# Approximate values from a learned model for real and hypothetical materials (not first-principles results)

* Ca₃AlSb₃ (Pnma, no. 62), (0 0 1) face, from the bulk band edges: ML-r2SCAN+rVV10 VBM depth below vacuum 2.9 eV
* RbBaIn₃S₆ (R-3, no. 148), (0001) face, from the bulk band edges: ML-r2SCAN+rVV10 VBM depth below vacuum 3.6 eV
* NiW₂O₇ (P-1, no. 2), (1 0 -2) face, from the bulk band edges: ML-r2SCAN VBM depth below vacuum 8.3 eV
* Hf₂ZrSi₃O₁₂ (P-1, no. 2), (2 0 -1) face, from the bulk band edges: ML-r2SCAN+U VBM depth below vacuum 8.1 eV
* Be3N2 (Ia-3), (111) surface, from the bulk band edges: ML-HSE06 VBM depth below vacuum 5.2 eV
* B₂TeF₆ (P3₁, no. 144), (10-10) face, from the bulk band edges: ML-r2SCAN VBM depth below vacuum 7.1 eV
* titanium(IV) sulfite (P2₁/c, no. 14), (0 0 1) face, from the bulk band edges: ML-r2SCAN VBM depth below vacuum 7.8 eV
* Ba3GeI2 (Fddd), (111) surface, from the bulk band edges: ML-r2SCAN+rVV10 VBM depth below vacuum 2.4 eV
* Ba₃Sb₂(PO₄)₄ (C2/c, no. 15), (0 0 1) face, from the bulk band edges: ML-r2SCAN VBM depth below vacuum 6.4 eV
* Sr₂CeS₄ (Pbam, no. 55), (1 0 0) face, from the bulk band edges: ML-HSE06 VBM depth below vacuum 6.2 eV
* AgFe₂AsS₂ (I-4m2, no. 119), (0 0 1) face, from the bulk band edges: ML-HSE06 VBM depth below vacuum 5.5 eV
* AsP₃S₁₀ (Pmmn, no. 59), (0 0 1) face, from the bulk band edges: ML-HSE06 VBM depth below vacuum 6.6 eV
* Y₉Sb₂P₃O₂₆ (P2₁/c, no. 14), (1 0 2) face, from the bulk band edges: ML-HSE06 VBM depth below vacuum 7.5 eV
* La₂Mo(SO₄)₂(TeO₃)₂ (P-1, no. 2), (0 1 0) face, from the bulk band edges: ML-HSE06 VBM depth below vacuum 7.7 eV
* Ra₇Mn(ScO₃)₆ (R-3, no. 148), (10-11) face, from the bulk band edges: ML-HSE06 VBM depth below vacuum 4.9 eV
* Al₃TlCoO₈ (Amm2, no. 38), (0 1 1) face, from the bulk band edges: ML-r2SCAN VBM depth below vacuum 7.0 eV
* Co₂MnTa₂O₈ (C2/c, no. 15), (0 2 1) face, from the bulk band edges: ML-HSE06 VBM depth below vacuum 6.4 eV
* Fr₂SnI₆ (Fm-3m, no. 225), (3 3 1) face, from the bulk band edges: ML-HSE06 VBM depth below vacuum 6.4 eV
* C₅H₁₂CuN₂O₄ (P-1, no. 2), (0 0 1) face, from the bulk band edges: ML-r2SCAN VBM depth below vacuum 5.0 eV
* Pb₂CdUO₆ (P2₁/c, no. 14), (1 0 2) face, from the bulk band edges: ML-HSE06 VBM depth below vacuum 6.2 eV
* Sc₂Sn₂O₇ (C2/m, no. 12), (1 1 1) face, from the bulk band edges: ML-HSE06 VBM depth below vacuum 7.8 eV
* Zn₂AlPN₄ (Pmn2₁, no. 31), (1 0 3) face, from the bulk band edges: ML-r2SCAN+rVV10 VBM depth below vacuum 5.8 eV
* Cu₃PSe₃S (Pmn2₁, no. 31), (0 1 0) face, from the bulk band edges: ML-r2SCAN VBM depth below vacuum 4.8 eV
* zinc tin diarsenide (I-42d, no. 122), (1 1 0) face, from the bulk band edges: ML-r2SCAN VBM depth below vacuum 5.0 eV
* Ba15Ge3Pb2S25 (Cc), (010) surface, from the bulk band edges: ML-r2SCAN+rVV10 VBM depth below vacuum 4.2 eV
* Rb₁₅Ta₆Mo₄Cl₄₅ (P6₃/mmc, no. 194), (0001) face, from the bulk band edges: ML-HSE06 VBM depth below vacuum 4.7 eV
* Tm₂OSe₂ (P2₁/c, no. 14), (1 0 0) face, from the bulk band edges: ML-r2SCAN (remark: 4f levels left out) VBM depth below vacuum 5.3 eV
* dimagnesium silicate (Pbca, no. 61), (0 1 0) face, from the bulk band edges: ML-HSE06 VBM depth below vacuum 7.6 eV
* barium lithium orthosilicate (R-3m, no. 166), (11-20) face, from the bulk band edges: ML-r2SCAN VBM depth below vacuum 5.4 eV
* ZnAlSbTe (R3m), (11-20) surface, from the bulk band edges: ML-HSE06 VBM depth below vacuum 5.3 eV
* BaS (Pm-3m), (321) surface, from the bulk band edges: ML-HSE06 VBM depth below vacuum 4.4 eV
* La₂SO₆ (C2/c, no. 15), (2 0 -1) face, from the bulk band edges: ML-HSE06 VBM depth below vacuum 7.5 eV